Estimates, from a fitted model

For each compound: ML-estimated band gap energy [eV]; ML-estimated Debye temperature Θ_D [kelvin]
CrRuF6 = 2.14 348
Sn₀.₉In₀.₁Te = 0.26 190
Sm₆HoInO₁₂ = 4.65 387
K₅SnP₃ [No. 62] = 1.25 223
LaBe3InS6 = 2.79 354
WSe2F12 = 4.49 182
MgMo₀.₈₆W₀.₁₄H₂O₅ [No. 2] = 4.29 380
Mg₃SbP = 0.89 324
SnGeSe₃ = 1.55 179
SnAlGaO4 = 3.56 382
Ca₀.₈Zn₀.₂O = 5.29 562
Sr₀.₃Ca₀.₇SiN₂ [No. 33] = 4.31 619
KPr₀.₉₂Dy₀.₀₈Te₂ [No. 166] = 2.13 180
ZnGePb3S6 = 2.01 199
TaONF₈ = 5.22 193
Ca₀.₄₉Ba₀.₅₁O = 5.01 388
Ba₄Ga₄Ge₀.₂Sn₀.₈Se₁₂ = 2.16 199
RbIn₀.₈₅Nd₀.₁₅Te₂ = 1.68 137
Y₆CoBiO₁₂ = 2.37 431
Ho2As3NCl8O9 = 4.01 207
Ba2V2Mn0.02Zn0.98O8 = 2.87 337
FeSiN₂ = 2.00 692
Sn₄.₅Ag₂.₅Pt₆S₁₆ = 1.15 229
BiWO₄F = 3.35 284
Ag₂O₀.₅S₀.₅ = 1.09 157
Tl₃As₅P₂S₁₄ = 2.19 178
Cu2TaHO4 = 2.56 290
In3Te2.03O0.97 = 0.54 161
CrMg₀.₂Cu₁.₈O₅ = 1.39 373
Ca₃Cu₂O₅S₂Y₂ = 3.27 403
Ag₀.₉Tl₀.₁In₃P₂Se₂ = 1.01 213
Cs₃Bi₀.₃Sb₁.₇Br₉ = 2.45 127